Calculated results with some random noise added

monoclinic hafnium(IV) oxide (P2_1/c), complex formed by an O vacancy and substitutional Sn on the Hf site (V(O)–Sn(Hf)); approximate HSE; (-2/-1) thermodynamic transition level above the valence band edge 4.78 eV
hafnium zirconate (Pc), complex formed by substitutional Si on the Hf site and substitutional Al on the Hf site (Si(Hf)–Al(Hf)), chemically ordered alloy; approximate HSE (remark: the host may rearrange around Al_Hf–Si_Hf(+1); the host may rearrange around Al_Hf–Si_Hf(+2)); (+1/+2) thermodynamic transition level above the valence band edge 0.76 eV